According to ML-DFT (r2SCAN), MnGe3Os4Ru2Pt2 in Fm-3m has a spin polarisation P(E_F) of 8 %.
According to ML-r²SCAN + SOC, B2Zr6Ge2O(PO4)12 in R-3 has a coefficient α of the linear-in-k spin splitting in the conduction band of 0.0000 eV Å.